Estimated by a model fitted to DFT

| Compound | Symmetry | System | Functional | Remark | Result |
|---|---|---|---|---|---|
| wurtzite GaN | - | interstitial C next to interstitial F | ML-estimated HSE06 | - | binding energy (positive if they attract) (C_i(+2) + F_i(0) → C_i–F_i(+2)) 1.81 eV |
| wurtzite AlN | - | single Te atom replacing N immediately neighbouring the S_N substitutional defect | surrogate HSE06 | - | energy gain upon S_N(0) + Te_N(0) → S_N–Te_N(0) 0.51 eV |
| HfZrO4 | Pc | complex of the Hf monovacancy and Mn at an interstitial site at nearest-neighbour separation, an ordered alloy | ML-estimated HSE06 | - | binding energy (positive if they attract) (v_Hf(-4) + Mn_i(+3) → v_Hf–Mn_i(-1)) 5.08 eV |
| rutile TiO2 | P42/mnm | one P atom in place of a host Ti atom immediately neighbouring a single P atom replacing Ti | surrogate HSE06 | shallow levels aren't counted | E_C − ε(+2/0) 0.37 eV |
| cubic InP | F-43m | Ba_In-S_P complex | estimated HSE06 | - | reaction energy gain for Ba_In(-1) + S_P(+1) → Ba_In–S_P(0) 0.65 eV |
| tetragonal SrTiO3 | - | Hf-on-Ti substitution in the first coordination shell of the Ca_Sr substitutional defect | ML-HSE06 | - | pair binding energy (Ca_Sr(0) + Hf_Ti(0) → Ca_Sr–Hf_Ti(0)) -0.16 eV |
| 4H-SiC | - | extra Mn atom between lattice sites paired with substitutional Sn on the Si site at nearest-neighbour distance | ML-estimated HSE06 | - | binding energy in the neutral charge state 0.04 eV |
| α-quartz SiO2 | - | Fe substituting for Si next to S at an O site | ML-predicted HSE06 | - | binding energy of the 0 complex 1.8 eV |
| rock-salt MgO | - | Ca_Mg substitution next to a missing O atom | ML-predicted HSE06 | - | binding energy (attraction positive) for Ca_Mg(0) + v_O(+1) → Ca_Mg–v_O(+1) 0.13 eV |
| 2H-WSe2 | - | Al at a W site beside Al on the W site | estimated HSE06 | shallow levels aren't counted | transition level below conduction band (0/-1) 1.04 eV |
| Al2O3 | R-3c | Ag_i(0), corundum | ML-r2SCAN | - | activation energy for migration 1.37 eV |
| silicon | - | Mn interstitial as a nearest neighbour of a single Cu interstitial | ML-HSE06 | - | binding energy (positive if they attract) (Cu_i(+1) + Mn_i(+1) → Cu_i–Mn_i(+2)) 0.1 eV |
| bixbyite In2O3 | Ia-3 | substitutional Cl on the O site immediately neighbouring Y on the In sublattice | estimated HSE06 | - | association energy for Cl_O(+1) + Y_In(0) → Cl_O–Y_In(+1) -0.08 eV |
| monoclinic ZrO2 | - | C_Zr-Mo_Zr pair | ML-estimated HSE06 | - | binding energy (positive if they attract) (C_Zr(0) + Mo_Zr(+2) → C_Zr–Mo_Zr(+2)) 0.91 eV |
| zinc-blende GaAs | F-43m | nearest-neighbor pair of Ti on the Ga site and Ag replacing a Ga atom | ML-predicted HSE06 | shallow levels aren't counted | transition level above valence band (-1/-2) 1.24 eV |
| c-BN | - | Al substituting for B paired with Ta at a B site | surrogate HSE06 | - | binding energy (attraction positive) for Al_B(0) + Ta_B(-1) → Al_B–Ta_B(-1) 0.54 eV |
| cubic Sc2O3 | - | interstitial Fe adjacent to a vacancy left by a missing O atom | surrogate HSE06 | shallow levels aren't counted | ε(+5/+4) referenced to the valence band edge 0.87 eV |
| monoclinic HfO2 | - | Cr_i-H_i complex | ML-predicted HSE06 | - | defect-pair binding energy for Cr_i(+3) + H_i(+1) → Cr_i–H_i(+4) -0.51 eV |
| Y2O3 | - | interstitial Cu atoms [-1], bixbyite | estimated r2SCAN | - | kinetic barrier to long-range diffusion 1.14 eV |
| beta-Ga2O3 | C2/m | As_O-W_Ga pair | ML-estimated HSE06 | shallow levels aren't counted | transition level above valence band (+1/0) 2.88 eV |
| AlAs | F-43m | As-site N with an adjacent As vacancy, q = 0, zinc-blende | surrogate r2SCAN | - | diffusion barrier 2.59 eV |
| InGaZnO4 | P2/m | Ca substituting for In paired with Hf substituting for Ga, an ordered alloy | ML-HSE06 | - | pair binding energy (Ca_In(0) + Hf_Ga(+1) → Ca_In–Hf_Ga(+1)) 0.16 eV |
| litharge-type SnO | - | C(i) [+2] | estimated r2SCAN | - | diffusion barrier 1.06 eV |
| SiGe | - | Ag_int^0, ordered zinc-blende | surrogate r2SCAN | - | activation energy for migration 0.48 eV |
| GeO2 | - | vacancy-assisted In on Ge sites (with V_Ge) in charge state -5, rutile | estimated r2SCAN | - | hopping barrier for long-range diffusion 2.52 eV |
| diamond | - | Al on C's site next to interstitial F | ML-estimated HSE06 | shallow levels aren't counted | transition level above valence band (0/-1) 1.68 eV |
| cubic GaSb | - | Al on Ga's site next to interstitial Fe | ML-HSE06 | - | complex binding energy for total charge 0 0.08 eV |
| zinc-blende ZnSe | - | vacant Se site beside an Ag_Zn substitution | estimated HSE06 | shallow levels aren't counted | +1/-1 charge-state transition energy above the VBM 1.51 eV |
| CoSi2 | Fm-3m | Ca on Co moving with a neighbouring V_Co, fluorite-type | surrogate r2SCAN | - | long-range migration barrier 2.79 eV |